Surrogate-model predictions

[ML-estimated HSE] theta-alumina, (Fe_{Al}–Li_{Al}) defect complex (remark: shallow levels aren't counted): (-3/-2) triple acceptor level above the valence band = 5.17 eV
[ML-predicted HSE] rutile tin dioxide, (P_{O}–Cu_{i}) defect complex (remark: shallow levels aren't counted): (0/+1) donor level above the valence band = 2 eV